Estimates, from a fitted model

Columns: ML-estimated energy gap [eV]; ML-estimated formation enthalpy [eV/atom]; ML-estimated dielectric constant ε_∞
Rb2RhN2 | 0.77 -0.15 5.6
Hg2AgGaSe4 | 0.61 -0.36 9.0
P2Se4.7Te0.3 | 1.91 -0.07 6.9
Ge2P | 0.68 -0.07 15.7
Ti2S3Se | 0.47 -1.4 15.2
Ba(HMoO3)2 | 1.57 -2.0 5.2
V3Ba4LiS12 | 1.29 -1.6 6.1
Mg3BMoN5 | 3.04 -0.9 4.67